Estimates, from a fitted model

# ML-estimated atomic volume Ω [Å³]; ML-estimated polycrystalline bulk modulus [GPa]; ML-estimated Debye temperature [K]; ML-estimated melting temperature [K]
SrAl7Au3 intermetallic (R-3c, No. 167): 18.49, 98, 321, 1403
CsYb3Cl10: 28.2, 21.0, 176, 969
CsKGeF6: 17.28, 21.7, 205, 816
HO2Ta: 9.38, 132, 407, 1417
ZrTlAg2 intermetallic: 19.33, 102, 183, 1335
CsIn(SiO3)2: 14.66, 77, 421, 1736
Rb2Ag2GeSe4: 28.8, 21.3, 156, 978
KInTe2O8: 14.83, 53, 311, 1360
K3.6Rb0.4Sr2S10N5: 23.6, 21.1, 221, 666
OPt(SeCN)4: 21.0, 11.9, 164, 531
strontium tantalum niobium oxide (Sr5Ta2.93Nb1.07O15): 13.37, 128, 402, 2039
CuPb2O2N2Br3: 22.5, 23.1, 142, 687
SrYb2Ge3O10: 13.28, 120, 411, 1909
HoGe2Ni10: 12.29, 180, 385, 1540
rubidium nickel iodide (RbNiI3): 35.3, 15.7, 121, 875
CoSb2S2Br12O4: 28.8, 9.9, 116, 405
Co2.62Sc0.38SbO6: 10.78, 179, 510, 1792
sodium calcium potassium oxide (Na5Ca8KO11): 14.80, 78, 526, 1711
Cu2AgAuCl8: 23.2, 21.4, 164, 550
Na4Fe3Se4O18: 13.06, 60, 416, 1025
RbHgBSe3: 27.9, 18.6, 132, 771
Lu2Pd2SiBi: 20.2, 109, 223, 1607
NaLiYb2H8: 10.51, 35.0, 377, 852
BiH12B5Te2Br3: 15.69, 12.7, 169, 485